compound, symmetry, system, functional, remark, result
GaN covered by CaMgO2, -, -, ML-r2SCAN with hybrid band edges, a learned potential made the glass; this method failed a lab check, electron barrier height 1.00 eV
hexagonal YAl3C3, "P63/mmc, no. 194", -, ML-r2SCAN, -, compression modulus 170 GPa
hexagonal ordered Ba1.5Sr1.5SbN, "P63/mmc, no. 194", C replacing Sb (C_Sb), ML-HSE06, further charges may be stable, (0/1+) CTL above the VBM 0.47 eV
trigonal Si2HfO6, "P-31m, no. 162", -, ML-r2SCAN, without LO-TO splitting, highest-frequency Γ mode without LO–TO splitting 862 cm^-1
rhombohedral Y6WO12 (11-20) deposited on orthorhombic LaInO3 (110), -, -, ML-r2SCAN+rVV10 with HSE06 band edges, -, valence band offset of Y6WO12 with respect to LaInO3 0.19 eV
GaSb/MgSe0.875Te0.125 on InAs(001), -, -, ML-HSE06 + SOC, this method failed a lab check, valence band offset of GaSb with respect to MgSe0.875Te0.125 2.06 eV
monoclinic K3NpPu2S6, "C2/m, no. 12", -, ML-r2SCAN+rVV10, -, electron effective mass m* 11.8 m0
melt-quenched amorphous 45.4Na2O–39.8Nb2O5–14.8TeO2 (mol%), -, -, ML-r2SCAN with HSE06's shift, a learned potential made the glass; this method failed a lab check, estimated optical band gap (Tauc) 4.22 eV
monoclinic CaCd3O4, "Cm, no. 8", In replacing Cd (In_Cd), ML-HSE06, further charges may be stable, (0/1+) CTL above the VBM 1.90 eV
I4/mmm NbGa3(001) on F-43m ZnTe(110), -, -, ML-r2SCAN+rVV10, this method failed a lab check, ideal work of separation 1.06 J/m2
cubic IrSnF6, "Fm-3m, no. 225", -, ML-r2SCAN, -, compression modulus 76 GPa
tetragonal Nb3Ag2Zn2, "I4/mmm, no. 139", (100)-oriented surface, ML-r2SCAN, -, vacuum work function 3.87 eV